Every entry in this file is a machine-learned estimate of what the listed functional would return, not a calculated or measured result. Some random noise has been added.

For a system consisting of Sb at a site normally held by Ge at the In/Ge(110) interface (remark: an idealized interface), the ML-predicted r2SCAN segregation energy per atom (most stable interface position minus a position inside the semiconductor) is -1.68 eV.
For a system consisting of an interstitial F atom where Sn meets Si(001) (remark: an idealized interface), the ML-predicted r2SCAN segregation energy (minimum dopant energy over interface sites minus its energy within the semiconductor) is about -1.26 eV.
If you need the attachment energy (one extra neutral interstitial joining a neutral cluster, positive if bound) for a vacancy with three Sn on neighbouring lattice sites in Si after capturing the Fe interstitial, ML-predicted HSE06 gives about 2.0 eV.
Here the pair binding energy for cubic BN containing one Br atom in place of a host N atom and one Ta atom in place of a host B atom as nearest neighbours (remark: all defects neutral) is given by ML-predicted HSE06 as about -0.81 eV.
The ML-predicted r2SCAN data give the segregation energy (best interface site versus semiconductor bulk, negative values favour pile-up) for Pd at an interstitial site at the interface that Si(110) forms with Rh2Si (Co2Si type) (remark: an idealized interface) as about -1.3 eV.
The ML-predicted r2SCAN functional places the solute segregation energy (energy with the dopant at its preferred interface site less that with it in the semiconductor) for the In-on-Ge substitution at the interface of Ge(001) with an overlayer of CoSi (remark: an idealized interface) at -1.28 eV.
In this work, the interface segregation energy (referenced to the dopant inside the semiconductor, negative if the best interface site attracts it) for one Cl atom in an interstitial position at the plane of contact between W and Si(001) (remark: an idealized interface) at the ML-predicted r2SCAN level is about -3.9 eV.
In the case of a single Pd interstitial held at the vacancy-centred Bi2V cluster in Si (Fd-3m), the neutral-interstitial binding energy from ML-predicted HSE06 is about 2.2 eV.
Property: relaxed film-substrate work of separation; system: the Fe(110)/Co2Si-type Ni2Si(210) boundary decorated with Zr impurities at 3.2e14 cm⁻² (remark: this method has passed no lab check, and failed one on pairs that react); ML-predicted r2SCAN+rVV10 value: about 3.5 J/m2.
